Surrogate-model predictions.

We ran ML-r2SCAN+rVV10 on amorphous AlHfSiOxNy (Al:Hf:Si = 65:25:10, O:N = 50:50) (remark: a learned potential made the glass) and found that its energy of formation ΔEf is -2.32 eV/atom. When amorphous As₆₂Se₃₈ is calculated with ML-r2SCAN+rVV10 (remark: a learned potential made the glass), the energy of formation ΔEf is 0.03 eV/atom. When amorphous Ga₈₂Ge₁₈ is calculated with ML-r2SCAN+rVV10 (remark: a learned potential made the glass), the energy of formation ΔEf is 0.14 eV/atom. When amorphous Si43La29Hf28 oxide is calculated with ML-r2SCAN+rVV10 (remark: a learned potential made the glass), the energy of formation ΔEf is -3.44 eV/atom. When amorphous Zn₀.₃₈Te₀.₂₆Ga₀.₂₂In₀.₁₄O₁.₄₄ is calculated with ML-r2SCAN+rVV10 (remark: a learned potential made the glass), the energy of formation ΔEf is -1.64 eV/atom. When amorphous As₂₇Se₄₉Te₂₄ is calculated with ML-r2SCAN+rVV10 (remark: a learned potential made the glass), the energy of formation ΔEf is 0.03 eV/atom. When amorphous Si76Au24 oxynitride with 21% N is calculated with ML-r2SCAN+rVV10 (remark: a learned potential made the glass), the energy of formation ΔEf is -2.21 eV/atom. When amorphous Si₀.₇₁Zr₀.₁₆W₀.₁₃O₂.₁₃ is calculated with ML-r2SCAN+rVV10 (remark: a learned potential made the glass), the energy of formation ΔEf is -2.92 eV/atom. We ran ML-DFT-r2SCAN on amorphous B₁₃Co₁₆Fe₇₁ (remark: a learned potential made the glass) and found that its energy of formation ΔEf is 0.06 eV/atom. We ran ML-r2SCAN+rVV10 on amorphous Si₀.₇₆B₀.₁₇Mg₀.₀₇O₁.₈₄₅ (remark: a learned potential made the glass) and found that its energy of formation ΔEf is -2.89 eV/atom. When amorphous Cu73Nb27 is calculated with ML-DFT-r2SCAN (remark: a learned potential made the glass), the energy of formation ΔEf is 0.14 eV/atom. When amorphous Ta₀.₇₈Ga₀.₂₂O₂.₂₈ is calculated with ML-r2SCAN+rVV10 (remark: a learned potential made the glass), the energy of formation ΔEf is -2.85 eV/atom. We ran ML-r2SCAN+rVV10 on amorphous S₁₈Sn₁₉Te₆₃ (remark: a learned potential made the glass) and found that its energy of formation ΔEf is -0.04 eV/atom. We ran ML-r2SCAN+rVV10 on amorphous Ta44Co24Si17Bi15 oxide (remark: a learned potential made the glass) and found that its energy of formation ΔEf is -2.62 eV/atom. When amorphous Ag50Te50 is calculated with ML-r2SCAN+rVV10 (remark: a learned potential made the glass), the energy of formation ΔEf is 0.02 eV/atom. When amorphous Mo71La12Ba11P6 oxide is calculated with ML-r2SCAN+rVV10 (remark: a learned potential made the glass), the energy of formation ΔEf is -2.59 eV/atom. When amorphous Fe₇₁Mo₂₉ is calculated with ML-DFT-r2SCAN (remark: a learned potential made the glass), the energy of formation ΔEf is 0.26 eV/atom. When amorphous Zr52Nb27Hf21 oxide is calculated with ML-r2SCAN+rVV10 (remark: a learned potential made the glass), the energy of formation ΔEf is -3.43 eV/atom. We ran ML-r2SCAN+rVV10 on amorphous N₀.₅₉Si₀.₄₁ (ρ = 3.029 g/cm³) (remark: a learned potential made the glass) and found that its energy of formation ΔEf is -1.04 eV/atom. When amorphous Si54La36Zn10 oxide is calculated with ML-r2SCAN+rVV10 (remark: a learned potential made the glass), the energy of formation ΔEf is -3.21 eV/atom. We ran ML-r2SCAN+rVV10 on amorphous P36Se42Te22 (remark: a learned potential made the glass) and found that its energy of formation ΔEf is 0.06 eV/atom. When amorphous Se₅Te₈₉Ti₆ is calculated with ML-r2SCAN+rVV10 (remark: a learned potential made the glass), the energy of formation ΔEf is 0.04 eV/atom. We ran ML-r2SCAN+rVV10 on amorphous Zr₀.₈₅Si₀.₁Ti₀.₀₅O₂ (remark: a learned potential made the glass) and found that its energy of formation ΔEf is -3.58 eV/atom. We ran ML-DFT-r2SCAN on amorphous Co₉Ti₅₁W₄₀ (remark: a learned potential made the glass) and found that its energy of formation ΔEf is 0.15 eV/atom.